These calculated values have been blurred a little, so none is exact.

The value we adopt for the approximate DFT (r2SCAN) Eb(sol–vac) (attraction positive) of vacancy-assisted diffusion of substitutional nickel on molybdenum sites in molybdenum is 0.21 eV.
The approximate r2SCAN+rVV10 work of interfacial separation for the rhombohedral barium titanate (11-20)/orthorhombic silicon diselenide (010) interface is about 0.13 J m⁻².
The ΔE (main interface site → interfacial interstitial site) that approximate hybrid DFT (HSE06) assigns to F as an interstitial at the interface of Al0.25Ga0.75N on GaN(0001) (2.85×10¹⁴ per cm²) is 0.0 eV.
Applied to Li_i at the Si0.5Ge0.5/Si(111) heterointerface (areal density 0.65 × 10¹⁴ cm⁻²) (remark: the alloy is an ordered stand-in), approximate DFT (r2SCAN) gives the segregation energy from bulk Si as about -0.04 eV.
The approximate DFT (r2SCAN) number for the charge-state transition level (0/+) referenced to the VBM of the gallium–platinum complex (Ga_Si–Pt_Si) in silicon is 1.08 eV.
The approximate hybrid DFT (HSE06) data give the pair binding energy for neutral pair from neutral constituents (isolated defects minus complex) for Y on Hf's site next to a vacancy of O in HfO2 (Pca21) as 4.00 eV.
